Machine-learning estimates, not calculations

Within ML-predicted r2SCAN+rVV10, rhombohedral Zr₃O(0001) deposited on monoclinic TaTe₂(201̄) is found to have a work per unit area to separate the interface into two free surfaces of 1.85 J/m^2. Within ML-predicted r2SCAN+rVV10, cubic NiAl(111) deposited on tetragonal CuGaSe₂(110) (remark: this method failed a lab check: work of separation) is found to have a work per unit area to separate the interface into two free surfaces of 1.7 J/m^2. Within ML-predicted r2SCAN+rVV10, Pnma SrHfO3(010) on Pbam Ca2SnO4(111) is found to have a work per unit area to separate the interface into two free surfaces of 1.5 J/m^2. hexagonal Ti(101̄0) deposited on hexagonal Co(0001) was studied in ML-predicted r2SCAN+rVV10, where its work per unit area to separate the interface into two free surfaces equals 4.85 J/m^2. Within ML-predicted r2SCAN+rVV10, hexagonal Zr₅Al₃C(0001) deposited on monoclinic Nb₆C₅(110) is found to have a work per unit area to separate the interface into two free surfaces of 4.4 J/m^2. Within ML-predicted r2SCAN+rVV10, cubic HfMo₂(111) deposited on monoclinic Ni₅Ge₃(100) is found to have a work per unit area to separate the interface into two free surfaces of 4.71 J/m^2. tetragonal Nb₃Si₂(110) deposited on rhombohedral BaGeF₆(011̄2) was studied in ML-predicted r2SCAN+rVV10 (remark: this method failed a lab check: work of separation), where its work per unit area to separate the interface into two free surfaces equals 1.33 J/m^2. orthorhombic Ag₃Sn(100) deposited on hexagonal AgAlO₂(112̄0) was studied in ML-predicted r2SCAN+rVV10 (remark: this method failed a lab check: work of separation), where its work per unit area to separate the interface into two free surfaces equals 1.04 J/m^2. TaN(112̄0) (P6̄2m) deposited on tetragonal Ba₂Nb₅O₉(001) was studied in ML-predicted r2SCAN+rVV10, where its work per unit area to separate the interface into two free surfaces equals 2.01 J/m^2. cubic Cr(111) deposited on tetragonal CuAl₂(110) was studied in ML-predicted r2SCAN+rVV10, where its work per unit area to separate the interface into two free surfaces equals 3.24 J/m^2. Within ML-predicted r2SCAN+rVV10, tetragonal CoF₂(100) deposited on cubic Li₃Sb(111) is found to have a work per unit area to separate the interface into two free surfaces of 1.12 J/m^2. Fd-3m LaRu2(100) on Pnnm CrB4(101) was studied in ML-predicted r2SCAN+rVV10, where its work per unit area to separate the interface into two free surfaces equals 3.76 J/m^2. hexagonal Hf₂S(0001) deposited on rhombohedral InF₃(0001) was studied in ML-predicted r2SCAN+rVV10 (remark: this method failed a lab check: work of separation), where its work per unit area to separate the interface into two free surfaces equals 3.97 J/m^2. Within ML-predicted r2SCAN+rVV10, hexagonal NbSe₂(0001) deposited on cubic InSb(111)A (remark: this method failed a lab check: work of separation) is found to have a work per unit area to separate the interface into two free surfaces of 0.52 J/m^2. Within ML-predicted r2SCAN+rVV10, hexagonal ThNi₂(0001) deposited on cubic CsPbF₃(100) (remark: this method failed a lab check: work of separation) is found to have a work per unit area to separate the interface into two free surfaces of 1.88 J/m^2. P6/mmm YGa2(0001) on Pnma SrV2O6(100) was studied in ML-predicted r2SCAN+rVV10 (remark: this method failed a lab check: work of separation), where its work per unit area to separate the interface into two free surfaces equals 2.15 J/m^2. orthorhombic TaNi₃(001) deposited on tetragonal Sn(100) was studied in ML-predicted r2SCAN+rVV10, where its work per unit area to separate the interface into two free surfaces equals 2.89 J/m^2. Within ML-predicted r2SCAN+rVV10, P63/mmc Ru(10-11) on Fm-3m Rh(111) is found to have a work per unit area to separate the interface into two free surfaces of 5.52 J/m^2. Within ML-predicted r2SCAN+rVV10, tetragonal TaTe₄(100) deposited on cubic LaS(100) is found to have a work per unit area to separate the interface into two free surfaces of 1.17 J/m^2. cubic MgCu₂(100) deposited on cubic CsPbBr₃(110) was studied in ML-predicted r2SCAN+rVV10 (remark: this method failed a lab check: work of separation), where its work per unit area to separate the interface into two free surfaces equals 0.73 J/m^2. cubic PdGa(100) deposited on rhombohedral AlF₃(011̄2) was studied in ML-predicted r2SCAN+rVV10 (remark: this method failed a lab check: work of separation), where its work per unit area to separate the interface into two free surfaces equals 0.39 J/m^2. hexagonal ScB₂(112̄0) deposited on trigonal Mg₃Sb₂(101̄1) was studied in ML-predicted r2SCAN+rVV10 (remark: this method failed a lab check: work of separation), where its work per unit area to separate the interface into two free surfaces equals 1.72 J/m^2. Within ML-predicted r2SCAN+rVV10, cubic V₃Sn(111) deposited on cubic V(111) is found to have a work per unit area to separate the interface into two free surfaces of 5.64 J/m^2. Pm-3m AuZn(111) on F-43m GaSb(111)A was studied in ML-predicted r2SCAN+rVV10 (remark: this method failed a lab check: work of separation), where its work per unit area to separate the interface into two free surfaces equals 1.41 J/m^2.